A fitted model's guesses for real and hypothetical materials:

Calculations on PuIr3B2 in P6/mmm with ML-DFT (r2SCAN) yield a resistivity ρ at 300 K of 47 uOhm cm. With ML-DFT (PBEsol), we obtain for FeCo3Ru2 in P4_1 a resistivity ρ at 300 K of 30.8 uOhm cm. Calculations on GeNbN in P4/nmm with ML-DFT (r2SCAN) yield a resistivity ρ at 300 K of 36.9 uOhm cm. Calculations on Cu2PdZr3 in P6_3/mmc with ML-DFT (r2SCAN) yield a resistivity ρ at 300 K of 101 uOhm cm. Calculations on ZrTi7Si8 in R3m with ML-DFT (r2SCAN) yield a resistivity ρ at 300 K of 27.6 uOhm cm. Calculations on Ti4Co2Ge3 in Amm2 with ML-DFT (r2SCAN) yield a resistivity ρ at 300 K of 118 uOhm cm. With ML-DFT (r2SCAN), we obtain for HfNb2B2 in P4/mbm a resistivity ρ at 300 K of 18.5 uOhm cm. Calculations on PtIn2 in Fm-3m with ML-DFT (r2SCAN) yield a resistivity ρ at 300 K of 6.0 uOhm cm.